Values estimated by a neural network for possibly hypothetical materials.

With ML-r²SCAN, we obtain for the HfRh/BP(110) contact an interface energy of 0.86 J/m². With ML-r²SCAN, we obtain for a neutral Pt vacancy in PtSnBi (P4/mmm) (Pt-rich) a formation energy of 1.40 eV. Calculations on the (N_H + H_N) defect complex in tetragonal H₈C₆N₅ (I-4, #82) (charge: 0) with ML-r²SCAN yield an energy to exchange two nearby atoms of 0.28 eV. With ML-r2SCAN with HSE06 band edges, we obtain for RuH2 on Ge(111) (remark: this method failed a lab check) an electron barrier of 0.58 eV. With ML-r2SCAN+rVV10 with HSE06 band edges, we obtain for P63/mmc Ta4AlC3(0001) on C2/m As2Te3(100) (remark: this method failed a lab check) an electron barrier of 0.27 eV. With ML-r2SCAN+rVV10, we obtain for monoclinic Rb₂KYCl₆ (P2₁/c, #14) a formation energy of -2.51 eV/atom. Calculations on tetragonal Y₄Ag₃ (I4/mmm, #139) with ML-r²SCAN yield a plasma frequency of 3.18 eV. Calculations on a (001) slab of orthorhombic LaTa₇O₁₉ (Amm2, #38) (from the bulk band edges) with ML-HSE yield an ionization potential of 7.65 eV. With an ML model of the study of a defect (r2SCAN, against HSE06's band edges), we obtain for Inᵢ in orthorhombic CaTiO₃ (Pnma, #62) (remark: further charges may be stable) a defect's formation energy in mid-gap, under the growth that favours it of 1.77 eV. With ML-r2SCAN+rVV10, we obtain for bilayer NiC₂N₂Se₂ (remark: this method failed a lab check) a work of separation of 0.231 J/m². Calculations on Rh6Al2O (Fm-3m) with ML-r²SCAN yield a shear modulus of 97 GPa. Calculations on Mn on P's site in Rb3NaCu2P2 (Pnma) with an ML model of the study of a defect (r2SCAN, against HSE06's band edges) (remark: further charges may be stable) yield a defect's formation energy in mid-gap, under the growth that favours it of 1.64 eV.